Machine-learning estimates, not calculations

3C-SiC, interstitial Be next to interstitial O
functional: surrogate HSE06
binding energy for all-neutral constituents: 0.99 eV

HfO2 in Pca21, one N atom in an interstitial position immediately neighbouring substitutional K on the Hf site
functional: estimated HSE06
binding energy (positive if they attract) (K_Hf(-2) + N_i(+2) → K_Hf–N_i(0)): 2.26 eV

theta-Al2O3 in C2/m, iron replacing an aluminum atom next to an extra, interstitial fluorine atom
functional: ML-estimated HSE06
remark: shallow levels aren't counted
location of ε(-1/-2) above the valence band edge: 4.49 eV

diamond cubic silicon in Fd-3m, no. 227, defect pair of vanadium in an interstitial position and a tin substitutional
functional: ML-HSE
remark: shallow levels aren't counted
(+/0) thermodynamic transition level above the valence band edge: 1.02 eV

α-quartz SiO2, Te substituting O and migrating via a O vacancy in the 0 charge state
functional: ML-estimated r2SCAN
kinetic barrier to long-range diffusion: 4.93 eV

w-AlN, Fe_Al-Ga_Al pair
functional: estimated HSE06
binding energy (attraction positive) for Fe_Al(-1) + Ga_Al(0) → Fe_Al–Ga_Al(-1): -0.01 eV

monoclinic ZrO2, nearest-neighbour configuration of Mg on the Zr sublattice and an empty Zr lattice site
functional: estimated HSE06
remark: shallow levels aren't counted
position of the 0/-2 level above the VBM: 1.63 eV